Surrogate-model predictions

With ML-predicted r2SCAN+rVV10, we obtain for P6/mmm ScB2(0001)/Fm-3m ZrN(100) a work of separation per unit area of 3.54 J m⁻².
With ML-predicted r2SCAN+rVV10, we obtain for P6/mmm TaB2(10-12) on F-43m YNiSb(110) (remark: this method failed a lab check: work of separation) a work of separation per unit area of 3.17 J m⁻².
With ML-predicted r2SCAN+rVV10, we obtain for Fm-3m ZrB12(100) on P63/mcm Ta5N6(10-10) a work of separation per unit area of 4.22 J m⁻².
Calculations on Re(0001) on IrO2(100) (rutile type) with ML-predicted r2SCAN+rVV10 (remark: this method has passed no lab check, and failed one on pairs that react) yield an interface separation energy of 3.83 J m⁻².
With ML-predicted r2SCAN+rVV10, we obtain for I-42d AgGaTe2(101) on P63/mmc BN(0001) a work of separation per unit area of 0.23 J m⁻².
Calculations on P63/mmc Hf(10-10)/P63/mmc V2AlC(10-10) with ML-predicted r2SCAN+rVV10 yield a work of separation per unit area of 3.53 J m⁻².
With ML-predicted r2SCAN+rVV10, we obtain for Pm-3m PdCu3(100)/Fm-3m PaAs(100) a work of separation per unit area of 2.87 J m⁻².
Calculations on P4/mbm Mo3B2(110)/Pnma IrSi(101) with ML-predicted r2SCAN+rVV10 yield a work of separation per unit area of 4.82 J m⁻².
With ML-predicted r2SCAN+rVV10, we obtain for P63/mmc Ti2AlN(0001)/P63mc AlN(0001)A (remark: this method failed a lab check: work of separation) a work of separation per unit area of 4.96 J m⁻².
Calculations on C2/m NbAs2(001)/Fm-3m K2Te(110) with ML-predicted r2SCAN+rVV10 (remark: this method failed a lab check: work of separation) yield a work of separation per unit area of 0.77 J m⁻².
With ML-predicted r2SCAN+rVV10, we obtain for Pnnm NiSb2(101) on Cmcm BaZnOS(110) (remark: this method failed a lab check: work of separation) a work of separation per unit area of 1.09 J m⁻².
With ML-predicted r2SCAN+rVV10, we obtain for P63/mmc Hf(10-11) on I41md NbP(101) a work of separation per unit area of 5.18 J m⁻².
Calculations on Fm-3m Co(111)/R-3 ZnPdF6(12-32) with ML-predicted r2SCAN+rVV10 (remark: this method failed a lab check: work of separation) yield a work of separation per unit area of 2.2 J m⁻².
Calculations on P42/mnm V8N(100) on Pm-3m NbO(110) with ML-predicted r2SCAN+rVV10 yield a work of separation per unit area of 3.25 J m⁻².
With ML-predicted r2SCAN+rVV10, we obtain for R32 Ni3Se2(11-20)/Pnnm CrB4(001) a work of separation per unit area of 3.55 J m⁻².
With ML-predicted r2SCAN+rVV10, we obtain for Li(110) on SnO2(100) (rutile type) (remark: this method failed a lab check: a work of adhesion's change between two substrates) an interface separation energy of 2.99 J m⁻².
Calculations on Cmce Ga(001)/I-42m V3S(110) with ML-predicted r2SCAN+rVV10 yield a work of separation per unit area of 2.35 J m⁻².
With ML-predicted r2SCAN+rVV10, we obtain for Fm-3m Ir(111)/Fm-3m LaN(100) (remark: this method failed a lab check: work of separation) a work of separation per unit area of 2.25 J m⁻².
With ML-predicted r2SCAN+rVV10, we obtain for Pm-3n V3Sn(100) on P63mc CdS(11-20) (remark: this method failed a lab check: work of separation) a work of separation per unit area of 1.87 J m⁻².
Calculations on P4/nmm BaHI(001)/P3221 SiO2(01-11) with ML-predicted r2SCAN+rVV10 yield a work of separation per unit area of 0.43 J m⁻².
Calculations on P4/mbm Mo3B2(100)/P4/mbm Nb3B2(100) with ML-predicted r2SCAN+rVV10 yield a work of separation per unit area of 7.89 J m⁻².
Calculations on R-3m KTbS2(10-14)/P63/mmc MoSe2(0001) with ML-predicted r2SCAN+rVV10 yield a work of separation per unit area of 0.29 J m⁻².
With ML-predicted r2SCAN+rVV10, we obtain for Pnma TaVO5(100)/Cmcm BaPdS2(010) a work of separation per unit area of 0.55 J m⁻².
With ML-predicted r2SCAN+rVV10, we obtain for Cmcm NbB(010)/Pm-3m LaSn3(110) a work of separation per unit area of 3.04 J m⁻².
With ML-predicted r2SCAN+rVV10, we obtain for I222 Ag2BaSnS4(100)/Pnma MoO3(100) a work of separation per unit area of 0.31 J m⁻².
Calculations on I41md NbAs(001) on I4/mmm Sr3Ti2O7(001) with ML-predicted r2SCAN+rVV10 (remark: this method failed a lab check: work of separation) yield a work of separation per unit area of 1.62 J m⁻².
Calculations on P4/mmm BaNb4O6(001) on Fm-3m KH(110) with ML-predicted r2SCAN+rVV10 (remark: this method failed a lab check: work of separation) yield a work of separation per unit area of 1.65 J m⁻².
With ML-predicted r2SCAN+rVV10, we obtain for I4/mmm Ba2ZrS4(001)/Fm-3m LiCl(100) a work of separation per unit area of 0.36 J m⁻².
Calculations on Cmc21 Cs2Se3(110)/R-3m Ba2PCl(0001) with ML-predicted r2SCAN+rVV10 yield a work of separation per unit area of 0.43 J m⁻².
With ML-predicted r2SCAN+rVV10, we obtain for Fd-3m NdPt2(100)/P-43m Cu3NbS4(100) (remark: this method failed a lab check: work of separation) a work of separation per unit area of 1.85 J m⁻².
Calculations on Au(111) on Si-terminated Mo3Si(110) (A15 type) with ML-predicted r2SCAN+rVV10 (remark: this method has passed no lab check, and failed one on pairs that react) yield an interface separation energy of 2.59 J m⁻².
With ML-predicted r2SCAN+rVV10, we obtain for Pm-3m SrTl(100)/R3m ZrCl2(0001) (remark: this method failed a lab check: work of separation) a work of separation per unit area of 0.54 J m⁻².